The ML-estimated highest optical phonon frequency shown by cubic Li3TbF6 (space group Fm-3m) is 570 cm⁻¹.